Machine-learning estimates, not calculations

indium phosphide, complex of P-site Se and In-site Sb by ML-estimated HSE06 (remark: shallow levels aren't counted) => ε(2+/3+) − Ev 0.23 eV
HfZrO4 in Pc, Al on Hf's site next to K on Hf's site, an ordered alloy by ML-HSE06 (remark: shallow levels aren't counted) => ε(2-/-) − Ev 1.34 eV